Formula  Space group  Functional  Electronic permittivity
Al2Rh2SOF18  R3m, no. 160  ML-r2SCAN+U and HSE06  2.38